Estimates from a network trained on simulations for known or invented materials (not calculations):

Calculations on Na6Ca5Zr3Ta2O19 (P21) with ML-r2SCAN with spin–orbit coupling yield a spin-splitting strength α in the conduction band of 0.0765 eV Å.
With ML-r²SCAN, we obtain for AsLi$_6$O$_6$Rb (R$\bar{3}$m) an E$_{coh}$ per atom of 4.05 eV/atom.